formula	space group	method	result
TaHfLaO6	P21	ML-r2SCAN, quasi-harmonic to first order	average linear CTE at 300 K (r2SCAN) 6.1 10⁻⁶/K
PrSnGe	Cmcm	ML-DFT (r2SCAN)	orientation-averaged linear expansion coefficient α(300 K) 14.2 10⁻⁶/K
ScY3	Imm2	ML-r2SCAN, quasi-harmonic to first order	average linear CTE at 300 K (r2SCAN) 9.8 10⁻⁶/K
TiSc6Mg2N9	I4/mmm	ML-r2SCAN, quasi-harmonic to first order	average linear CTE at 300 K (r2SCAN) 9.2 10⁻⁶/K
Co3CuGe6	I4/mmm	ML-r2SCAN, quasi-harmonic to first order	average linear CTE at 300 K (r2SCAN) 13.9 10⁻⁶/K
LuScO3	P63/mmc	ML-r2SCAN, quasi-harmonic to first order	average linear CTE at 300 K (r2SCAN) 6.8 10⁻⁶/K
Ga6Al4MgLa4	I41/amd	ML-r2SCAN, quasi-harmonic to first order	average linear CTE at 300 K (r2SCAN) 13.7 10⁻⁶/K
SnCu2Ca	P63/mmc	ML-r2SCAN, quasi-harmonic to first order	average linear CTE at 300 K (r2SCAN) 18.0 10⁻⁶/K
CaB4O7	Pnma	ML-r2SCAN, quasi-harmonic to first order	average linear CTE at 300 K (r2SCAN) 7.0 10⁻⁶/K
ZrC	Fm-3m	ML-DFT (r2SCAN)	orientation-averaged linear expansion coefficient α(300 K) 5.7 10⁻⁶/K
SnGaAsO6	P-31c	ML-r2SCAN+U	orientation-averaged linear expansion coefficient α(300 K) 5.6 10⁻⁶/K
AlSi2As	P3m1	ML-DFT (r2SCAN)	orientation-averaged linear expansion coefficient α(300 K) 3.7 10⁻⁶/K
GaSc4C4	I4/m	ML-r2SCAN, quasi-harmonic to first order	average linear CTE at 300 K (r2SCAN) 8.1 10⁻⁶/K
BaUSi2O8	Cmcm	ML-DFT (r2SCAN)	orientation-averaged linear expansion coefficient α(300 K) 6.2 10⁻⁶/K
Y2NbC2	Pnma	ML-r2SCAN, quasi-harmonic to first order	average linear CTE at 300 K (r2SCAN) 6.3 10⁻⁶/K
Al2MgS4	Fdd2	ML-DFT (r2SCAN)	orientation-averaged linear expansion coefficient α(300 K) 7.1 10⁻⁶/K
V2Sr2O7	Pmm2	ML-DFT (r2SCAN)	orientation-averaged linear expansion coefficient α(300 K) 12.8 10⁻⁶/K
YTaO4	Cmcm	ML-r2SCAN+U	orientation-averaged linear expansion coefficient α(300 K) 3.1 10⁻⁶/K
Lu3GaZn	Pm-3m	ML-r2SCAN, quasi-harmonic to first order	average linear CTE at 300 K (r2SCAN) 12.3 10⁻⁶/K
Sr6Mg23Se	Fm-3m	ML-r2SCAN, quasi-harmonic to first order	average linear CTE at 300 K (r2SCAN) 19.2 10⁻⁶/K
InIrSe3	C2/m	ML-r2SCAN, quasi-harmonic to first order	average linear CTE at 300 K (r2SCAN) 7.5 10⁻⁶/K
CaCl2	Fm-3m	ML-DFT (r2SCAN)	orientation-averaged linear expansion coefficient α(300 K) 23.2 10⁻⁶/K
Ga4Sb3N	P-43m	ML-DFT (r2SCAN)	orientation-averaged linear expansion coefficient α(300 K) 7.9 10⁻⁶/K
BaZnO2	P3121	ML-DFT (r2SCAN)	orientation-averaged linear expansion coefficient α(300 K) 9.3 10⁻⁶/K
Ga6Zn3Si2GeAs12	I-42m	ML-r2SCAN+rVV10, quasi-harmonic to first order	average linear CTE at 300 K (r2SCAN) 6.4 10⁻⁶/K
FeSbO4	Pbcn	ML-r2SCAN, quasi-harmonic to first order	average linear CTE at 300 K (r2SCAN) 5.2 10⁻⁶/K
RhRb2Te3O12	R-3m	ML-r2SCAN, quasi-harmonic to first order	average linear CTE at 300 K (r2SCAN) 8.5 10⁻⁶/K
Pt3Pd9Cu9TiY11	Imm2	ML-DFT (r2SCAN)	orientation-averaged linear expansion coefficient α(300 K) 12.3 10⁻⁶/K
Sn16Ti27Sc9C24	P3	ML-r2SCAN, quasi-harmonic to first order	average linear CTE at 300 K (r2SCAN) 7.8 10⁻⁶/K
K2AgFeF6	Fm-3m	ML-r2SCAN, quasi-harmonic to first order	average linear CTE at 300 K (r2SCAN) 21.9 10⁻⁶/K
Al5CuFe4	P4/mmm	ML-r2SCAN, quasi-harmonic to first order	average linear CTE at 300 K (r2SCAN) 11.6 10⁻⁶/K
Lu2Sr2O5	P2/c	ML-r2SCAN, quasi-harmonic to first order	average linear CTE at 300 K (r2SCAN) 8.8 10⁻⁶/K